Machine-learning estimates, not calculations

1. HfO2 [Pca21], nearest-neighbour pair of Fe at a site normally held by Hf and Ti occupying one Hf site: surrogate HSE06 (remark: shallow levels aren't counted) (-1/-2) level measured from the valence band maximum 3.35 eV
2. α-Al2O3, Zr_Al substitution beside iron at an aluminum site: ML-estimated HSE06 (remark: shallow levels aren't counted) transition level above valence band (0/-1) 6.32 eV